At the ML-r2SCAN with HSE06's shift level, amorphous Al52As32Na16 oxide (remark: a learned potential made the glass; this method failed a lab check) shows an estimated Tauc band gap of 4.7 eV.
According to ML-r2SCAN with HSE06's shift, a-Ga0.53P0.36Zn0.11O1.805 (remark: a learned potential made the glass; this method failed a lab check) has an estimated Tauc band gap of 4.7 eV.
According to ML-r2SCAN with HSE06's shift, a-Zn0.31As0.1Sb0.05Te0.54 (remark: a learned potential made the glass; this method failed a lab check) has an estimated Tauc band gap of 1.0 eV.
At the ML-r2SCAN with HSE06's shift level, a-In0.2Ge0.12As0.34Se0.34 (remark: a learned potential made the glass; this method failed a lab check) shows an estimated Tauc band gap of 0.8 eV.
According to ML-r2SCAN with HSE06's shift, amorphous Zr74Mo26 oxide (remark: a learned potential made the glass; this method failed a lab check) has an estimated Tauc band gap of 4.0 eV.
According to ML-r2SCAN with HSE06's shift, a-W0.52Pb0.26Ga0.22O2.15 (remark: a learned potential made the glass; this method failed a lab check) has an estimated Tauc band gap of 4.1 eV.
At the ML-r2SCAN with HSE06's shift level, amorphous Hf85Si15 oxynitride with 64% N (remark: a learned potential made the glass; this method failed a lab check) shows an estimated Tauc band gap of 3.2 eV.
According to ML-r2SCAN with HSE06's shift, a-As0.56Te0.44 (remark: a learned potential made the glass; this method failed a lab check) has an estimated Tauc band gap of 0.7 eV.
At the ML-r2SCAN with HSE06's shift level, non-crystalline 76.8SiO$_2$-8.1Y$_2$O$_3$-15.1CaO (mol%) (remark: a learned potential made the glass; this method failed a lab check) shows an estimated Tauc band gap of 6.6 eV.
At the ML-r2SCAN with HSE06's shift level, amorphous Si14Se62Ta24 (remark: a learned potential made the glass; this method failed a lab check) shows an estimated Tauc band gap of 1.9 eV.
According to ML-r2SCAN with HSE06's shift, amorphous Pb80Ti20 oxide (remark: a learned potential made the glass; this method failed a lab check) has an estimated Tauc band gap of 2.9 eV.
At the ML-r2SCAN with HSE06's shift level, a-HfLuSiOxNy (Hf:Lu:Si = 60:31:9, O:N = 72:28) (remark: a learned potential made the glass; this method failed a lab check) shows an estimated Tauc band gap of 3.8 eV.
At the ML-r2SCAN with HSE06's shift level, a-In0.5Ti0.33W0.17O1.92 (remark: a learned potential made the glass; this method failed a lab check) shows an estimated Tauc band gap of 3.9 eV.
According to ML-r2SCAN with HSE06's shift, a-Zr0.6Hf0.31La0.09O1.955 (remark: a learned potential made the glass; this method failed a lab check) has an estimated Tauc band gap of 5.2 eV.
According to ML-r2SCAN with HSE06's shift, a-Ti0.83Sc0.17O1.915 (remark: a learned potential made the glass; this method failed a lab check) has an estimated Tauc band gap of 4.1 eV.
At the ML-r2SCAN with HSE06's shift level, a-Sn0.39Hf0.37Si0.24O2 (remark: a learned potential made the glass; this method failed a lab check) shows an estimated Tauc band gap of 3.9 eV.
According to ML-r2SCAN with HSE06's shift, amorphous Ge24Sn9Se30Te37 (remark: a learned potential made the glass; this method failed a lab check) has an estimated Tauc band gap of 0.7 eV.
At the ML-r2SCAN with HSE06's shift level, a-Si0.55Zr0.32B0.13O1.935 (remark: a learned potential made the glass; this method failed a lab check) shows an estimated Tauc band gap of 5.8 eV.
At the ML-r2SCAN with HSE06's shift level, non-crystalline 60Y$_2$O$_3$-40Bi$_2$O$_3$ (mol%) (remark: a learned potential made the glass; this method failed a lab check) shows an estimated Tauc band gap of 3.4 eV.
According to ML-r2SCAN with HSE06's shift, amorphous Si76Sr14La10 oxynitride with 19% N (remark: a learned potential made the glass; this method failed a lab check) has an estimated Tauc band gap of 5.5 eV.
At the ML-r2SCAN with HSE06's shift level, a-Bi0.1Sb0.14Se0.76 (remark: a learned potential made the glass; this method failed a lab check) shows an estimated Tauc band gap of 1.2 eV.
At the ML-r2SCAN with HSE06's shift level, a-SiCaAlOxNy (Si:Ca:Al = 43:41:16, O:N = 24:76) (remark: a learned potential made the glass; this method failed a lab check) shows an estimated Tauc band gap of 4.1 eV.
According to ML-r2SCAN with HSE06's shift, a-Ge0.27Te0.13S0.6 (remark: a learned potential made the glass; this method failed a lab check) has an estimated Tauc band gap of 1.7 eV.
According to ML-r2SCAN with HSE06's shift, amorphous Pb49Ge36Ti15 oxide (remark: a learned potential made the glass; this method failed a lab check) has an estimated Tauc band gap of 3.7 eV.
According to ML-r2SCAN with HSE06's shift, a-Ge0.17As0.38Te0.45 (remark: a learned potential made the glass; this method failed a lab check) has an estimated Tauc band gap of 0.7 eV.
At the ML-r2SCAN with HSE06's shift level, a-Al0.72Zr0.19Ba0.09O1.55 (remark: a learned potential made the glass; this method failed a lab check) shows an estimated Tauc band gap of 5.6 eV.
At the ML-r2SCAN with HSE06's shift level, a-Ag0.15Ga0.14As0.34Te0.37 (remark: a learned potential made the glass; this method failed a lab check) shows an estimated Tauc band gap of 0.5 eV.
According to ML-r2SCAN with HSE06's shift, a-Zr0.8Si0.2O2 (remark: a learned potential made the glass; this method failed a lab check) has an estimated Tauc band gap of 5.2 eV.
At the ML-r2SCAN with HSE06's shift level, a-Sb0.67Te0.27Se0.06 (remark: a learned potential made the glass; this method failed a lab check) shows an estimated Tauc band gap of 0.3 eV.
According to ML-r2SCAN with HSE06's shift, a-Si0.48B0.34Sr0.1Ti0.08O1.73 (remark: a learned potential made the glass; this method failed a lab check) has an estimated Tauc band gap of 4.8 eV.
According to ML-r2SCAN with HSE06's shift, a-Mo0.29As0.27Te0.44 (remark: a learned potential made the glass; this method failed a lab check) has an estimated Tauc band gap of 1.3 eV.
According to ML-r2SCAN with HSE06's shift, a-W0.65Ga0.16Te0.19 (remark: a learned potential made the glass; this method failed a lab check) has an estimated Tauc band gap of 2.3 eV.